Mg2ScV3O11 (R3) was studied in ML-r2SCAN+U, where its bulk over shear modulus equals 2.3. Na2Sc2Hg3 (I4/mmm) was studied in ML-r2SCAN+rVV10, where its Young's modulus equals 41 GPa.